Neither calculated nor measured, every value below is a machine-learned model's estimate of what the named method would find. Some random noise has been added.

ML-predicted r²SCAN+rVV10 | an interface holding an amount of S equivalent to 0.42 ML between Ru(0001) and delafossite-structured PdCoO2(01-12) (remark: this method has passed no lab check, and failed one on pairs that react) | separation energy per unit area (after relaxation, impurity kept on the side that minimizes the energy) | 0.9 J m⁻²
The ML-predicted r2SCAN relaxed interfacial work of separation for NiAl(110) on B-terminated aluminium diboride-structured YB2(0001) with 0.44 ML of Cr between them (remark: not checked against measurements) is 2.7 J m⁻².
[ML-predicted r2SCAN] The relaxed separation work for NiAl(110) in contact with rhenium diboride-structured ReB2(11-20) across an interface containing 0.83 ML of O (remark: not checked against measurements) is 1.4 J m⁻².
ML-predicted r²SCAN+rVV10 puts the interfacial work of separation for a layer of Ce(111) on a substrate of rock salt-structured ZrC(001) with an amount of B equivalent to 0.75 ML sandwiched between them (remark: this method has passed no lab check, and failed one on pairs that react) at 2.75 J m⁻².
The relaxed film-substrate work of separation obtained with ML-predicted r2SCAN for N-terminated TaN(0001) (tungsten carbide type) covered first with C at a dose of 1.3e15 cm^-2 and then with In(101) (remark: not checked against measurements) is about 0.8 J m⁻².
